trigonal Li6Bi2Te3S3 (P3), at a temperature of 300 K | ML-r2SCAN meta-GGA | median free path of the heat carriers: 23.2 nm
cubic Mg4TlSi3F23 (Pn-3), at a temperature of 300 K | ML-r2SCAN meta-GGA | median free path of the heat carriers: 16.7 nm
tetragonal GaSbSnO6 (I4/mmm), at a temperature of 300 K | ML-r²SCAN+U | median free path of the heat carriers: 65 nm
orthorhombic Ba2CaTe3 (Immm), at a temperature of 300 K | ML-r²SCAN+rVV10 | median free path of the heat carriers: 26.9 nm
orthorhombic Na3Mn2LiO6 (Fddd), at a temperature of 300 K | ML-r2SCAN meta-GGA | median free path of the heat carriers: 25.6 nm
rhombohedral K3Al2Cd5Ge2As9 (R-3), at a temperature of 300 K | ML-r²SCAN+rVV10 | median free path of the heat carriers: 30.7 nm
orthorhombic Ca3Mg2CdAsN3 (P2_12_12_1), at a temperature of 300 K | ML-r2SCAN meta-GGA | median free path of the heat carriers: 41 nm
Mg(SH)F (Pnma), at 300 K | ML-r2SCAN meta-GGA | median free path of the heat carriers: 13.1 nm
monoclinic Mg7MnSi2Ag4S14 (P2_1), at a temperature of 300 K | ML-r2SCAN meta-GGA | median free path of the heat carriers: 40 nm
monoclinic LiAuN4 (P2/c), at a temperature of 300 K | ML-r2SCAN meta-GGA | median free path of the heat carriers: 15.7 nm
trigonal BaSi4O9 (P321), at a temperature of 300 K | ML-r2SCAN meta-GGA | median free path of the heat carriers: 22.1 nm
NaHoP4O12 (C2/c), at 300 K | ML-r2SCAN meta-GGA | median free path of the heat carriers: 14.4 nm